Crystal	Symmetry	System	Theory	Remark	Result
Zr4Al3Fe4Bi2Ru	I4/mcm, no. 140	-	ML-r2SCAN	-	Drude plasma energy ħΩ_p 1.7 eV
YZnAsO	P4/nmm, no. 129	iron atom occupying a zinc lattice site	ML-r2SCAN with HSE06 band edges	further charges may be stable	acceptor ionization energy (0/1-) 1.0 eV
amorphous Zr46Ta29Si25 oxide	-	-	ML-r2SCAN with HSE06's shift	a learned potential made the glass; this method failed a lab check	predicted Tauc band gap 5.0 eV
V7S8	P-3m1, no. 164	-	ML-HSE06	-	predicted energy band gap 0.8 eV
La2O2(SO4)	C2/c, no. 15	-	ML-r2SCAN	without LO-TO splitting	ω_max(Γ) 1172 cm⁻¹
PbVO3Cl	Pnma, no. 62	(201) surface plane	ML-r2SCAN+rVV10	-	E_vac − E_VBM 7.2 eV
amorphous Fe65P21Co14	-	-	ML-r2SCAN	a learned potential made the glass	energy of formation from the elements -0.1 eV per atom
amorphous Zn49Ga42Sn9 oxide	-	-	ML-r2SCAN+rVV10	a learned potential made the glass	energy of formation from the elements -1.8 eV per atom